Estimates, from a fitted model

# ML-estimated Young's modulus E [gigapascals]
Ta0.33Fe0.3375Rh0.1125Si0.22 = 293
NbMn7 = 196
Hf0.06Ti0.94MnSiC = 253
GaFeNi = 147
Y3TeN4 = 169
YGe0.9P0.1 = 134
EuBr3 = 28.8
Fe2Mo0.96Ta0.04B4 = 412